Calculated results with some random noise added

approximate HSE06 run on wurtzite AlN, Ge_Al-Y_Al pair (remark: the host may rearrange around Ge_Al–Y_Al(-1); the host may rearrange around Ge_Al–Y_Al(-2); some electrons of Ge_Al–Y_Al(-2) may be the host's own; a lower state of Ge_Al–Y_Al(-2) may be missing) finished: -1/-2 level below the conduction band minimum = -0.26 eV
approximate HSE06 run on crystalline InGaZnO4, with Ga and Zn ordered in rows, vacancy on the indium site beside an Al_Ga substitution (remark: Al_Ga–v_In(-2) can rearrange into a lower defect; Al_Ga–v_In can rearrange into a lower defect) finished: -2/-3 thermodynamic level below the CBM = 1.32 eV
approximate HSE06 run on cubic Y2O3 (space group Ia-3), complex of hafnium at an yttrium site and interstitial hydrogen finished: energy of the +2/0 transition below the conduction band bottom = 3.17 eV
approximate HSE06 run on 4H-SiC, nearest-neighbor pair of interstitial hydrogen and interstitial carbon finished: transition level below conduction band (0/-1) = 0.58 eV